Surrogate-model predictions

ML-r²SCAN+rVV10 run on Fm-3m NdTe(100) on R-3m Ti8C5(0001) finished: work of separation = 2.12 J m⁻²